Please note that all values here are machine-learned estimates of the indicated method's results, not actual calculations or measurements. Some random noise has been added.

With exchange and correlation described by ML-HSE06, the pair stabilization energy (energy saved by combining two neutral defects into a neutral complex) for a defect pair in Si with an interstitial Cu atom next to the Ni-on-Si substitution is 2.3 eV.
In this work, the pair binding strength (energy by which the neutral pair lies below its separate neutral constituents) for interstitial vanadium and one Se atom in place of a host O atom side by side in ZnO (P63mc) at the ML-HSE06 level is about -0.6 eV.
ML-r2SCAN relaxed separation energy per unit area for the Cu(111)/monoclinic tungsten trioxide-type WO3(010) interface after the addition of Cl at 0.20 monolayer coverage (remark: not checked against measurements): about 0.4 J/m².
ML-HSE06 association energy (energy released on pairing, with all species neutral) for the B_i defect as a nearest neighbour of one Cl atom in an interstitial position in Si (Fd-3m): 1.1 eV.
For the interface segregation energy of an extra B atom between lattice sites at the Si(110) face beneath a layer of V3Ge (relaxed from COD 1538974) (remark: an idealized interface), ML-r2SCAN yields -3.4 eV.
The entry for monolayer WSe2 with one Ta atom in place of a host W atom sitting right next to a single Ti atom replacing W records the ML-HSE06 neutral-state binding energy as about 0.8 eV.
ML-r2SCAN puts the segregation energy (energy change on moving the dopant from inside the semiconductor to its most stable interface site) for In occupying one Si site at the SiGe(110) face beneath a layer of NiGa (remark: an idealized interface) at -1.2 eV.
Turning to an extra Zr atom between lattice sites in the interfacial region of Ir2Si/Ge(110) (remark: an idealized interface), the ML-r2SCAN bulk-to-interface transfer energy (dopant energy at the best interface site minus that in the semiconductor) amounts to about -2.92 eV.
We consider Ca at a site normally held by Si and one Br atom in place of a host C atom in adjacent positions in the SiC (F-43m) lattice (remark: all defects neutral), for which the ML-HSE06 defect-defect binding energy is about 3.87 eV.
